compound; space group; functional; imaginary part of the interband dielectric function at 2 eV
Pd3Cu5Al3Nb4Sc3; P1; ML-r2SCAN meta-GGA; 22